A fitted model's guesses for materials that may not exist:

ML-r2SCAN and r2SCAN+rVV10 gives triclinic niobium trisulfide (NbS₃) (P1̄) a highest polar longitudinal frequency of 549 cm-1.
ML-r2SCAN predicts that tetragonal HfCo₄Al₈ intermetallic (I4/mmm) has a daylight through a 10 nm film of 32.7 %.
ML-r2SCAN+rVV10 shifted to the HSE06 gap predicts that orthorhombic Ge₁₂H₁₂EuNaO₁₂ (C222₁) has a refractive index at 589 nm of 1.95.
ML-r2SCAN+rVV10 gives a film of Ir(111) on HfSi₂(101) (remark: this method failed a lab check) a contact angle of 60 degrees.
ML-HSE06 predicts that orthorhombic rubidium thallium cadmium selenide RbTlCdSe₃ (Cmcm) has a predicted least direct gap of 1.17 eV.
ML-r2SCAN shifted to the HSE06 gap gives monoclinic tin(IV) selenite (Sn(SeO₃)₂) (P2₁/c) an onset of direct absorption at 10 per μm of 5.62 eV.
ML-r2SCAN gives SrEuNbH4 (P213) an elastic constant (C44) of 29.9 GPa.
ML-r2SCAN predicts that orthorhombic Nb₄RuSn intermetallic (Cmmm) has a hydrostatic bulk modulus of 188 GPa.
ML-r2SCAN+rVV10 predicts that In4SnTe3 (I4/mcm) has an interband ε2 (5 eV) of 4.13.
ML-r2SCAN + SOC predicts that tetragonal Ag₂PoI₄ (I4/m) has a valence spin splitting coefficient α of 0.0000 eV Å.
ML-r2SCAN gives Ta2BeNb4Au (Pmn21) a net moment of 0.000 μB per atom.
ML-r2SCAN+rVV10 shifted to the HSE06 gap gives orthorhombic Sr₂InSbS₅ (Cmc2₁) a birefringence at long wavelengths of 0.165.
ML-r2SCAN+rVV10 predicts that a Ru₂Si(001)/RuAl(111) stack has a contact potential of 0.16 eV.
ML-r2SCAN predicts that triclinic radium samarium sulfide RaSm₂S₄ (P1̄) has a Poisson ratio of 0.280.
ML-r2SCAN gives monoclinic strontium titanium beryllium oxide Sr₇Ti₈BeO₂₄ (C2/m) an elastic constant (C66) of 113.3 GPa.
ML-r2SCAN+rVV10 predicts that amorphous Si80In20 oxide (remark: a learned potential made the glass) has a mean bond length of 1.742 Å.
ML-r2SCAN+U gives triclinic TmLu₇Ti₄Ni₄O₂₄ (P1̄) (remark: 4f levels left out) a gap slope with pressure of -12 meV/GPa.
ML-r2SCAN predicts that Ca4MgAu (F-43m) has a net moment of 0.006 μB per atom.
ML-HSE06 + SOC predicts that ZnO/Ga₀.₃₁₂₅Al₀.₆₈₇₅N on a (0001) AlN substrate has a predicted first layer's gap of 2.37 eV.
ML-r2SCAN+rVV10 shifted to the HSE06 gap predicts that monoclinic strontium selenide SrSe₂ (P2/c) has a birefringence at long wavelengths of 1.11.
ML-r2SCAN+U gives monoclinic SH₅VSe₂O₇ (P2₁/m) a distance to the next valence band of its spin of 0.009 eV.
ML-r2SCAN + SOC predicts that orthorhombic Tl₂Ag₂SiTe₄ (Fmm2) has a valence spin splitting coefficient α of 0.2718 eV Å.
ML-r2SCAN+rVV10 predicts that monoclinic Cd₃AsBr₃ (Pm) has a distance to the next valence band of 0.328 eV.
ML-r2SCAN gives orthorhombic actinium molybdenum oxide AcMoO (Cmcm) a cohesive energy of 5.89 eV/atom.